README: all listed values are machine-learned estimates of what the stated method would give and should not be cited as calculations or measurements. Some random noise has been added.

Evaluating the interstitial detachment energy (cost of moving the added interstitial far from the cluster, all species neutral) for the boron interstitial held at a vacant site bordered by two Be in substitutional positions in diamond cubic Si (Fd-3m) with ML-predicted HSE06 gives 4.5 eV.
ML-predicted r2SCAN puts the segregation energy (minimum dopant energy over interface sites minus its energy within the semiconductor) for indium at a site normally held by Ge at the plane of contact between a-La0.6Al0.4O1.5 and Ge(001) (remark: an idealized interface; a learned potential made the glass) at -0.2 eV.
Our ML-predicted HSE06 estimate of the binding energy (positive if they attract) (between neutral defects) for a P_{Si}-Nbᵢ pair in β-silicon nitride (P6₃/m, #176) is 1.39 eV.
We consider a defect pair of Cl at an interstitial site and Hf at an interstitial site (Cl_{i}–Hf_{i}) in Ge, for which the ML-predicted HSE06 binding energy (positive if they attract) (between neutral defects) is 0.75 eV.
Within the ML-predicted r2SCAN+rVV10 approximation, the relaxed separation energy per unit area for the Au(111)/LiNbO3(11-20) interface after the addition of 0.36 ML of chlorine (remark: this method failed a lab check: a work of adhesion's change between two substrates) takes the value 0.42 J/m2.
